Estimates for ideal, clean interfaces

film of BaMg₂Bi₂(101̄1) on K₃Sb(101̄1)
functional: estimated r2SCAN+rVV10
work of separation: 0.53 J/m2

Fd-3m TiW(111) [bcc (111)] on P63mc AlN(0001)A
functional: estimated r2SCAN+rVV10
remark: this method failed a lab check: work of separation
work of separation: 4.61 J/m2

P63/mmc Hf(10-10) on F-43m CdSe(100)
functional: estimated r2SCAN+rVV10
remark: this method failed a lab check: work of separation
work of separation: 2.62 J/m2

film of PdHg(111) on ZnTiO₃(0001)
functional: estimated r2SCAN+rVV10
remark: this method failed a lab check: work of separation
work of separation: 0.97 J/m2

film of BaPdS₂(110) on TaBO₄(100)
functional: estimated r2SCAN+rVV10
work of separation: 0.65 J/m2

film of NbAu₂(101̄0) on TiW(110) [bcc (110)]
functional: estimated r2SCAN+rVV10
work of separation: 4.61 J/m2

film of FeB(110) on Li(110)
functional: estimated r2SCAN+rVV10
work of separation: 1.96 J/m2

Fm-3m Cu(111) on P21/m Ta2Se3(10-1)
functional: estimated r2SCAN+rVV10
work of separation: 1.13 J/m2

film of VTc(110) on ZnGa₂O₄(110)
functional: estimated r2SCAN+rVV10
remark: this method failed a lab check: work of separation
work of separation: 2.15 J/m2

Fd-3m ZrMo2(110) on R-3m Sr3V2O8(01-12)
functional: estimated r2SCAN+rVV10
remark: this method failed a lab check: work of separation
work of separation: 1.68 J/m2

film of SrCl₂(110) on ferroelectric orthorhombic HfO₂(110)
functional: estimated r2SCAN+rVV10
work of separation: 1.48 J/m2

Pmmn CuTe(001) on C2/m MnPS3(001)
functional: estimated r2SCAN+rVV10
remark: this method failed a lab check: work of separation
work of separation: 0.25 J/m2